ML estimates for materials that may not exist (not first-principles results):

MgAl3SiN5 in P21, (100) surface / ML-DFT (r2SCAN) / ionisation energy 5.20 eV
Sr2CaAl2As4 in C2/m / ML-hybrid DFT (HSE06) / predicted energy band gap 0.82 eV
Si(111)–TiSb2 interface, with Sn segregated at the interface / ML-DFT (r2SCAN) / interfacial energy per unit area (γ_int) 0.95 J/m^2
CuAu(101)/TaB(101) interface / ML-r²SCAN+rVV10 (remark: this method failed a lab check) / W_sep 3.19 J/m^2
(100) Cu3In2SbSe6 surface in C2 / ML-DFT (r2SCAN) / E_surf 0.30 J/m^2
KTaO3/AgTaO3 heterojunction, (001) orientation, at the in-plane lattice constant of KNbO3 / an ML model of a dielectric-dependent hybrid with spin–orbit coupling (remark: this method failed a lab check) / CBO (AgTaO3 relative to KTaO3) 0.15 eV
Si–amorphous Zr0.7La0.3O1.85 interface / ML-r²SCAN with hybrid band edges (remark: a learned potential made the glass; this method failed a lab check) / conduction band offset (CBO, barrier for electrons) 1.47 eV
Cr(110)/LaOCl(001) interface / ML-r²SCAN+rVV10 with HSE06 band edges / barrier height Φ_Bn 1.39 eV